Values estimated by a neural network (not first-principles results).

ML-r2SCAN with HSE06 band edges run on Sr3(BO3)P [P63/mmc], Se on P's site (remark: further charges may be stable) finished: charge-state transition level (+/0) referenced to the VBM = 2.8 eV
ML-HSE06 hybrid DFT run on Mg2ZnTe3 [Cc], Cu on Mg's site (remark: further charges may be stable) finished: charge-state transition level (+/0) referenced to the VBM = 0.0 eV
ML-r2SCAN with HSE06 band edges run on Fe16O35Se5Sr16 [P1], point defect La_Sr (remark: further charges may be stable) finished: charge-state transition level (+/0) referenced to the VBM = 2.2 eV
ML-r2SCAN with HSE06 band edges run on GaNi2SbTi2 [I-42d], point defect V_Sb (remark: further charges may be stable) finished: charge-state transition level (+/0) referenced to the VBM = 0.5 eV
ML-HSE06 hybrid DFT run on CoNbO4 [P-1], point defect Nb_Co (remark: further charges may be stable) finished: charge-state transition level (+/0) referenced to the VBM = 2.9 eV
ML-r2SCAN+rVV10 with HSE06 band edges run on AgIn2PSe2 [I-4m2], La on Ag's site (remark: further charges may be stable) finished: charge-state transition level (+/0) referenced to the VBM = 0.8 eV
ML-r2SCAN+rVV10 with HSE06 band edges run on Mn2CdSnTeSe3 [Cm], Co on Sn's site (remark: further charges may be stable) finished: charge-state transition level (+/0) referenced to the VBM = 0.1 eV
ML-r2SCAN+rVV10 with HSE06 band edges run on BeSSe2Zn2 [Cmc2_1], point defect H_i (remark: further charges may be stable) finished: charge-state transition level (+/0) referenced to the VBM = 1.6 eV